Estimated by a model fitted to DFT

We ran estimated DFT-HSE06 on Ti<sub>Ge</sub>–Al<sub>Ge</sub> in alpha-quartz germanium dioxide (P3<sub>1</sub>21) and found that its binding energy (positive if they attract) (Fermi level at the conduction band's bottom) is -0.03 eV. When C<sub>i</sub>–Pd<sub>Si</sub> in 4H-silicon carbide is calculated with ML-DFT-HSE06, the binding energy (positive if they attract) (Pd_Si(0) + C_i(+1) → Pd_Si–C_i(+1)) is 2.25 eV.